Calculated results with some random noise added

## monoclinic HfO2 (P21/c), F on O's site next to a vacancy of O
approximate HSE06 results
association energy (> 0 is attractive) for F_{O}^{1+} + v_{O}^{0} -> (F_{O}–v_{O})^{1+}: -0.04 eV

## monoclinic zirconium(IV) oxide, F–Cl defect pair (F_{O}–Cl_{O})
approximate HSE06 results
remark: the host may rearrange around Cl_O(+3)
association energy (> 0 is attractive) for Fermi level at the host's own trapped hole's level: -0.45 eV

## diamond (carbon), O–Mg defect pair (O_{C}–Mg_{C})
approximate HSE06 results
association energy (> 0 is attractive) for Mg_{C}^{2-} + O_{C}^{0} -> (Mg_{C}–O_{C})^{2-}: 4.84 eV

## h-BN (P63/mmc), C on B's site next to a vacancy of N
approximate HSE06 results
remark: C_B–v_N can rearrange into a lower defect
association energy (> 0 is attractive) for C_{B}^{1-} + v_{N}^{1-} -> (C_{B}–v_{N})^{2-}: 3.81 eV

## A-type lanthanum sesquioxide, O–Hf defect pair (O_{i}–Hf_{La})
approximate HSE06 results
association energy (> 0 is attractive) for Hf_{La}^{1+} + O_{i}^{0} -> (Hf_{La}–O_{i})^{1+}: 0.31 eV

## alpha-aluminum(III) oxide, vacancy–Ge defect pair (v_{Al}–Ge_{Al})
approximate HSE06 results
remark: Ge_Al–v_Al can rearrange into a lower defect; v_Al can rearrange into a lower defect
association energy (> 0 is attractive) for Ge_{Al}^{1+} + v_{Al}^{3-} -> (Ge_{Al}–v_{Al})^{2-}: 1.62 eV

## bixbyite In2O3 (Ia-3), interstitial F next to interstitial F
approximate HSE06 results
remark: F_i–F_i(0) can rearrange into a lower defect; F_i–F_i can rearrange into a lower defect; F_i can rearrange into a lower defect
association energy (> 0 is attractive) for F_{i}^{0} + F_{i}^{0} -> (F_{i}–F_{i})^{0}: 0.24 eV

## wurtzite zinc monoxide (P6_3mc), Zn–S defect pair (Zn_{i}–S_{O})
approximate HSE06 results
association energy (> 0 is attractive) for neutral pair from neutral constituents: 0.15 eV

## wurtzite gallium mononitride (P6_3mc), Sn–Cd defect pair (Sn_{Ga}–Cd_{Ga})
approximate HSE06 results
association energy (> 0 is attractive) for neutral pair from neutral constituents: 2.82 eV

## α-quartz silicon(IV) oxide, Cu–Ga defect pair (Cu_{i}–Ga_{Si})
approximate HSE06 results
association energy (> 0 is attractive) for neutral pair from neutral constituents: 6.4 eV

## HfZrO4 (Pc), Mg on Hf's site next to Ta on Hf's site, an ordered alloy
approximate HSE06 results
association energy (> 0 is attractive) for Mg_{Hf}^{2-} + Ta_{Hf}^{1+} -> (Mg_{Hf}–Ta_{Hf})^{1-}: 0.53 eV

## indium gallium zinc oxide (P2/m), vacancy–Al defect pair (v_{Ga}–Al_{Ga}), atomically ordered alloy
approximate HSE06 results
remark: Al_Ga–v_Ga can rearrange into a lower defect; v_Ga can rearrange into a lower defect
association energy (> 0 is attractive) for Al_{Ga}^{0} + v_{Ga}^{3-} -> (Al_{Ga}–v_{Ga})^{3-}: 0.13 eV